Surrogate-model predictions

tetragonal InBi(001) on tetragonal Cu2ZnGeSe4(001) by surrogate r2SCAN+rVV10 (remark: this method failed a lab check: work of separation) -> work per unit area to separate the interface into two free surfaces 0.38 J/m^2
orthorhombic HfSi(110) on hexagonal HfB2(0001) by surrogate r2SCAN+rVV10 -> work per unit area to separate the interface into two free surfaces 4.05 J/m^2
hcp Er(10-10) on cubic TbHg(100) by surrogate r2SCAN+rVV10 -> work per unit area to separate the interface into two free surfaces 2.55 J/m^2
Im-3m Na(110) on P63/mmc AuSn(10-10) by surrogate r2SCAN+rVV10 -> work per unit area to separate the interface into two free surfaces 1.37 J/m^2
cubic Cu3VS4(110) on cubic CdF2(110) by surrogate r2SCAN+rVV10 -> work per unit area to separate the interface into two free surfaces 0.81 J/m^2
F-43m SiC(100) on Pbam PbZrO3(001) by surrogate r2SCAN+rVV10 -> work per unit area to separate the interface into two free surfaces 3.38 J/m^2
tetragonal WSi2(001) on SiC(110) (F-43m) by surrogate r2SCAN+rVV10 (remark: this method failed a lab check: work of separation) -> work per unit area to separate the interface into two free surfaces 3.35 J/m^2
Pm-3m NiAl(110) on P63/mmc Hf(10-10) by surrogate r2SCAN+rVV10 -> work per unit area to separate the interface into two free surfaces 3.58 J/m^2
pyrite-type CuS2(110) on cubic Co2MnSi(110) by surrogate r2SCAN+rVV10 -> work per unit area to separate the interface into two free surfaces 2.48 J/m^2
cubic BaNbO3(110) on tetragonal AlInAs2(112) [zincblende (110)] by surrogate r2SCAN+rVV10 (remark: this method failed a lab check: work of separation) -> work per unit area to separate the interface into two free surfaces 1.41 J/m^2
orthorhombic MgSiN2(120) on orthorhombic InI(001) by surrogate r2SCAN+rVV10 -> work per unit area to separate the interface into two free surfaces 0.82 J/m^2
hexagonal Zn(0001) on rutile IrO2(110) by surrogate r2SCAN+rVV10 -> work per unit area to separate the interface into two free surfaces 2.11 J/m^2
Pm-3m Ti3InN(100) on I-42d ZnSnAs2(100) by surrogate r2SCAN+rVV10 (remark: this method failed a lab check: work of separation) -> work per unit area to separate the interface into two free surfaces 2.73 J/m^2
tetragonal MnIr(101) on fcc Cu(100) by surrogate r2SCAN+rVV10 -> work per unit area to separate the interface into two free surfaces 3.45 J/m^2
cubic DyH2(111) on hexagonal ZrB2(0001) by surrogate r2SCAN+rVV10 -> work per unit area to separate the interface into two free surfaces 3.13 J/m^2
trigonal Ni2In3(0001) on orthorhombic Ag5SbS4(110) by surrogate r2SCAN+rVV10 (remark: this method failed a lab check: work of separation) -> work per unit area to separate the interface into two free surfaces 1.31 J/m^2